Machine-learning estimates, not calculations

At the ML-r²SCAN+rVV10 level, P4mm BaTiO3(110) on Cmc21 Ca3Ti2O7(100) shows a separation work of 0.73 J m⁻².